| Formula | Space group | Method | Result |
|---|---|---|---|
| RbNa2NbO4 | I-42m | ML-r2SCAN | hole effective mass m_p* 7 mₑ |
| Ge2WF8 | P-1 | ML-r²SCAN+U | hole effective mass m_p* 9 mₑ |
| Li2CoF4 | Imma | ML-r²SCAN+U | hole effective mass m_p* 15 mₑ |
| Li3LuI6 | C2 | ML-r²SCAN+rVV10 | hole effective mass m_p* 1.3 mₑ |
| RaBa(O2)2 | Cmmm | ML-r2SCAN | hole effective mass m_p* 2.3 mₑ |
| KRb6Cr2AgMo2O16 | P1 | ML-r2SCAN | hole effective mass m_p* 23 mₑ |
| SrMnF6 | Fm-3m | ML-r²SCAN+U | hole effective mass m_p* 10 mₑ |
| Pm2Sc2Tl6S9 | P-1 | ML-r2SCAN | hole effective mass m_p* 0.5 mₑ |
| Te3As2P2Se3 | Pmn21 | ML-r²SCAN+rVV10 | hole effective mass m_p* 0.5 mₑ |
| CsBe2SbCl8 | R-3 | ML-r²SCAN+rVV10 | hole effective mass m_p* 9 mₑ |
| Ba4Sr2Be3Se9 | R-3c | ML-r²SCAN+rVV10, averaged at 300 K | direction-averaged hole mass 1.3 mₑ |
| Sr3Ca3Cr2N8 | P2/c | ML-r2SCAN | hole effective mass m_p* 3 mₑ |